Crystal, Symmetry, Case, Method, Result
Sr₅Fe₃O₁₃ (strontium iron oxide), P6₃/m, -, ML-r2SCAN+U, highest magnetic moment on any atom 2.61 μ_B
SrIr₂O₆ (strontium iridium oxide), P3̄1m, -, ML-DFT-HSE06, bandgap calculated with spin–orbit coupling (SOC) 1.21 eV
Ag3NiF6, P21/c, -, ML-r2SCAN+U, fractional change in magnetic moment per fractional change in volume 0.07
ScPtN (scandium platinum nitride), Pnma, -, ML-DFT-r2SCAN, B/G 2.65
HfPtB (hafnium platinum boride), Cmcm, -, ML-DFT-r2SCAN, product of resistivity and electron mean free path along the least favourable axis 48.7 ×10⁻¹⁶ Ω m²
AcPaGe2O8, I-4m2, -, ML-DFT-r2SCAN, E_form (SOC) -2.88 eV atom⁻¹
Ta₃Th₂Si₂N₈, P6₃/mmc, -, ML-DFT-r2SCAN, mean atomic volume 12.3 A^3/atom
ZnMn₃O₇ (zinc manganese oxide), R3̄, -, ML-r2SCAN+U shifted to the HSE06 gap, birefringence Δn at long wavelengths 0.28
beta-YF3-type lutetium(III) fluoride, -, calculated at 300 K, ML-DFT-r2SCAN, median mean free path Λ of thermal energy carriers 20.4 nm
Sr₄Bi₂O (strontium bismuth oxide), P2₁/m, -, ML-r2SCAN+rVV10, crystallographic density D_x 5.46 g/cc
In₂AlSe₄ (indium aluminum selenide), I4̄2m, -, ML-r2SCAN+rVV10, width of the photon-energy range with hyperbolic dispersion 0.150 eV
intermetallic Rh₆AgAu₅, P2/m, -, ML-DFT-r2SCAN, absorption cross section per unit volume of a small sphere in water from 400 to 700 nm 14.2 μm²/μm³
MgGa2NiTe5, P1, -, ML-r2SCAN+rVV10 shifted to the HSE06 gap, estimated onset–gap separation (E_onset − E_gap) 0.279 eV
MgHf2In3, Cmmm, -, ML-DFT-r2SCAN, cohesive energy 3.85 eV atom⁻¹
intermetallic NiCuAu₆, I4/mmm, -, ML-DFT-r2SCAN, product of resistivity and electron mean free path along the most favourable axis 10.1 ×10⁻¹⁶ Ω m²
Y₅V₂O₁₂ (yttrium vanadium oxide), C2, calculated at 300 K, ML-r2SCAN+U, lattice thermal conductivity at a crystallite size of 100 nm 3.75 W/mK
CsBa(CO₃)₂, C2/c, -, ML-DFT-r2SCAN, plasma frequency along the direction where it is lowest 0.28 eV
Al₄In₄As₇P, Cc, -, ML-r2SCAN shifted to the HSE06 gap, "ideal solar cell efficiency η (thickness L = 0.5 μm, direct absorption) 24.7 %"
Sr₈YAl₃NiRu, R3, -, ML-DFT-r2SCAN, Poisson's ratio (μ) 0.279
Na₃Ca₂BiO₆ (sodium calcium bismuth oxide), Fddd, -, ML-r2SCAN shifted to the HSE06 gap, optical absorption edge at 1 μm⁻¹ (direct transitions only) 3.52 eV
intermetallic V₂Pd₉Ag, P4/mmm, -, ML-DFT-r2SCAN, elastic tensor component C12 152 GPa
SrPtO₃ (strontium platinum oxide), Cmcm, -, ML-DFT-r2SCAN, modulus of elasticity in tension 205 GPa
intermetallic U₄PtIn₅, P4/mmm, -, ML-DFT-r2SCAN, absorption cross section per unit volume of a small sphere in water from 400 to 700 nm 15.1 μm²/μm³
BMnO(AsO₄), P1̄, -, ML-r2SCAN+U, mean-field estimate of the ordering temperature 22.7 K